Machine-learning estimates for possibly hypothetical materials:

Within an ML model of a dielectric-dependent hybrid with spin–orbit coupling, PbHf0.25Ti0.75O3/lanthanum indate on GdScO3(001) (remark: this method failed a lab check) is found to have a conduction band lineup (LaInO3 measured from PbHf0.25Ti0.75O3) of 1.7 eV.

Within an ML model of a dielectric-dependent hybrid with spin–orbit coupling, K0.5Ag0.5Nb0.75Sb0.25O3/strontium hafnate on KTa0.75Nb0.25O3(001) (remark: this method failed a lab check) is found to have a conduction band lineup (SrHfO3 measured from K0.5Ag0.5Nb0.75Sb0.25O3) of 3.0 eV.

Within an ML model of a dielectric-dependent hybrid with spin–orbit coupling, BaZr0.25Ge0.75O3/PbHf0.25Ti0.75O3 on CaSn0.25Ti0.75O3(001) (remark: this method failed a lab check) is found to have a conduction band lineup (PbHf0.25Ti0.75O3 measured from BaZr0.25Ge0.75O3) of -0.4 eV.

β-AlGaO3/β-Al0.75In0.5Ga0.75O3 on β-Ga2O3(001) was studied in an ML model of a dielectric-dependent hybrid with spin–orbit coupling (remark: this method failed a lab check), where its conduction band lineup (β-Al0.75In0.5Ga0.75O3 measured from β-AlGaO3) equals -0.8 eV.

SrHfO3/La0.5Bi0.5AlO3 on NaSbO3(001) was studied in an ML model of a dielectric-dependent hybrid with spin–orbit coupling (remark: this method failed a lab check), where its conduction band lineup (La0.5Bi0.5AlO3 measured from SrHfO3) equals -1.4 eV.

Within an ML model of a dielectric-dependent hybrid with spin–orbit coupling, La0.5Y0.5Al0.5Sc0.5O3/potassium tantalate on KNbO3(001) (remark: this method failed a lab check) is found to have a conduction band lineup (KTaO3 measured from La0.5Y0.5Al0.5Sc0.5O3) of -2.7 eV.

Within an ML model of a dielectric-dependent hybrid with spin–orbit coupling, calcium zirconate/yttrium scandate on GdScO3(001) (remark: this method failed a lab check) is found to have a conduction band lineup (YScO3 measured from CaZrO3) of 1.0 eV.

Within an ML model of a dielectric-dependent hybrid with spin–orbit coupling, β-Al0.5In0.25Ga1.25O3/β-Al1.25Ga0.75O3 on β-AlGaO3(−201) (remark: this method failed a lab check) is found to have a conduction band lineup (β-Al1.25Ga0.75O3 measured from β-Al0.5In0.25Ga1.25O3) of 0.9 eV.

calcium stannate/Sr0.5Ca0.5ZrO3 on PrScO3(001) was studied in an ML model of a dielectric-dependent hybrid with spin–orbit coupling (remark: this method failed a lab check), where its conduction band lineup (Sr0.5Ca0.5ZrO3 measured from CaSnO3) equals 1.6 eV.

Within an ML model of a dielectric-dependent hybrid with spin–orbit coupling, CaSnO3/LaAl0.5Ga0.5O3 on NdGaO3(001) (remark: this method failed a lab check) is found to have a conduction band lineup (LaAl0.5Ga0.5O3 measured from CaSnO3) of 1.2 eV.

β-Al0.5In0.25Ga1.25O3/β-Al0.75In0.25GaO3 on β-Al1.25Ga0.75O3(001) was studied in an ML model of a dielectric-dependent hybrid with spin–orbit coupling (remark: this method failed a lab check), where its conduction band lineup (β-Al0.75In0.25GaO3 measured from β-Al0.5In0.25Ga1.25O3) equals 0.3 eV.

Within an ML model of a dielectric-dependent hybrid with spin–orbit coupling, LaGaO3/BaTiO3 on NaNbO3(001) (remark: this method failed a lab check) is found to have a conduction band lineup (BaTiO3 measured from LaGaO3) of -2.3 eV.

Within an ML model of a dielectric-dependent hybrid with spin–orbit coupling, BaZr0.75Ti0.25O3/strontium stannate on Ba0.5Pb0.5TiO3(001) (remark: this method failed a lab check) is found to have a conduction band lineup (SrSnO3 measured from BaZr0.75Ti0.25O3) of -0.4 eV.

Within an ML model of a dielectric-dependent hybrid with spin–orbit coupling, La0.5Y0.5ScO3/yttrium scandate on CaSnS3(001) (remark: this method failed a lab check) is found to have a conduction band lineup (YScO3 measured from La0.5Y0.5ScO3) of 0.5 eV.

BaTiO3/Sr0.5Pb0.5Hf0.75Ti0.25O3 on PbZr0.75Ti0.25O3(001) was studied in an ML model of a dielectric-dependent hybrid with spin–orbit coupling (remark: this method failed a lab check), where its conduction band lineup (Sr0.5Pb0.5Hf0.75Ti0.25O3 measured from BaTiO3) equals 1.0 eV.

Within an ML model of a dielectric-dependent hybrid with spin–orbit coupling, SrZr0.5Ti0.5O3/PbGeO3 on LaScO3(001) (remark: this method failed a lab check) is found to have a conduction band lineup (PbGeO3 measured from SrZr0.5Ti0.5O3) of -2.6 eV.